Estimated by a model fitted to DFT

Q: What does estimated HSE06 give for iron on the aluminum site paired with zirconium on the aluminum site in sapphire (Al2O3)?
A: The pair binding energy for (Fe_Al–Zr_Al)^{•} from Fe_Al^{×} + Zr_Al^{•} (> 0 is attractive) is 0.19 eV.

Q: What does surrogate HSE06 give for Mg on Si's site next to interstitial N in 4H-SiC [P63mc]?
A: The pair binding energy for E_F = E_v + E_g/2 (> 0 is attractive) is 1.4 eV.

Q: What does estimated HSE06 give for calcium on the gallium site paired with molybdenum on the gallium site in β-Ga2O3?
A: The pair binding energy for n-type limit, E_F = E_c (> 0 is attractive) is 0.06 eV.

Task: estimate the ML-HSE06 result for iron on the hafnium site paired with scandium on the hafnium site in monoclinic HfO2.
Answer: pair binding energy for (Fe_Hf–Sc_Hf)′ from Fe_Hf^{×} + Sc_Hf′ (> 0 is attractive) 0.14 eV

Q: What does ML-HSE06 give for F on Te's site next to N on Te's site in ZnTe [F-43m]?
A: The pair binding energy for (F_Te–N_Te)′′ from F_Te′ + N_Te′ (> 0 is attractive) is 0.02 eV.

Task: estimate the ML-predicted HSE06 result for Mn on Zr's site next to Si on O's site in HfZrO4 [Pc] (an ordered alloy).
Answer: pair binding energy for (Mn_Zr–Si_O)^{•••••••} from Mn_Zr^{•} + Si_O^{••••••} (> 0 is attractive) 0.74 eV

Q: What does estimated HSE06 give for a carbon interstitial paired with an interstitial vanadium atom in cubic diamond (C)?
A: The pair binding energy for (C_i–vanadium_i)^{×} from C_i^{×} + vanadium_i^{×} (> 0 is attractive) is 5.61 eV.

Q: What does surrogate HSE06 give for Al on Si's site next to interstitial N in diamond cubic Si [Fd-3m]?
A: The pair binding energy for neutral defects (> 0 is attractive) is 1.64 eV.

Task: estimate the ML-estimated HSE06 result for beryllium on the silicon site paired with an interstitial potassium atom in low quartz (SiO2).
Answer: pair binding energy for (Be_Si–K_i)^{•} from Be_Si^{×} + K_i^{•} (> 0 is attractive) 1.2 eV

Q: What does ML-HSE06 give for Ca on Ga's site next to Y on Ga's site in wurtzite GaN [P63mc]?
A: The pair binding energy for (Ca_Ga–Y_Ga)′ from Ca_Ga′ + Y_Ga^{×} (> 0 is attractive) is -0.07 eV.

Q: What does ML-predicted HSE06 give for an aluminum interstitial paired with a nitrogen interstitial in 2H-AlN?
A: The pair binding energy for (Al_i–N_i)^{×} from Al_i^{•} + N_i′ (> 0 is attractive) is 3.56 eV.

Q: What does surrogate HSE06 give for selenium on the sulfur site paired with an interstitial sodium atom in 2H-MoS2 [P63/mmc]?
A: The pair binding energy for E_F = E_v + E_g/2 (> 0 is attractive) is -0.06 eV.

Task: estimate the ML-predicted HSE06 result for an interstitial chlorine atom paired with an interstitial chlorine atom in wurtzite ZnO.
Answer: pair binding energy for (Cl_i–Cl_i)^{••} from Cl_i^{•} + Cl_i^{•} (> 0 is attractive) -0.09 eV

Task: estimate the surrogate HSE06 result for carbon on the titanium site paired with iodine on the oxygen site in anatase TiO2 [I41/amd].
Answer: pair binding energy for (C_Ti–I_O)^{•••} from C_Ti^{×} + I_O^{•••} (> 0 is attractive) 1.8 eV

Task: estimate the ML-predicted HSE06 result for boron on the silicon site paired with strontium on the silicon site in β-Si3N4 [P63/m].
Answer: pair binding energy for p-type limit, E_F = E_v (> 0 is attractive) 1.64 eV

Q: What does ML-HSE06 give for boron on the gallium site paired with fluorine on the arsenic site in zinc-blende GaAs [F-43m]?
A: The pair binding energy for E_F = E_v + E_g/2 (> 0 is attractive) is 0.35 eV.